* In₂KCs₅As₄ (Ibam, orthorhombic), As_K–K_As double antisite, charge: 0: ML-r2SCAN+rVV10 swap energy ΔE_swap for two nearby atoms 2.25 eV
* In₄AuSr₅ (P4/mmm, tetragonal): ML-DFT-r2SCAN formation energy -0.55 eV/atom
* Re₄Mo₃W (Pm, monoclinic): ML-DFT-r2SCAN average linear thermal expansivity at T = 300 K 5.5 ppm/°C
* Cs₃PS₄ (P2, monoclinic), at 300 K: ML-r2SCAN+rVV10 isotopically pure κ_ph 0.41 W/(m K)
* interface between BiTa and a-ZrO₂: ML-DFT-r2SCAN (remark: a learned potential made the glass; this method failed a lab check) effective work function 4.28 eV
* β-SiB₃(110)/cubic PbS(100) heterojunction: ML-r2SCAN+rVV10 with HSE06 band edges valence-band edge of SiB₃ above that of PbS -0.62 eV
* CdK₆P₂Te (R3̄m, rhombohedral): ML-r2SCAN and PBEsol+U static k value 8.4
* cubic BaMoO₃(111) on tetragonal AgLaOS(001): ML-r2SCAN+rVV10 with HSE06 band edges (remark: this method failed a lab check) φ_Bn 0.63 eV